Rough figures, taken from calculations and perturbed at random

{"compound": "m-O2Zr", "system": "vacancy–Si defect pair (V_O–Si_Zr)", "method": "approximate hybrid DFT (HSE06)", "trap depth Ec − Et (0/1-) [eV]": 1.3}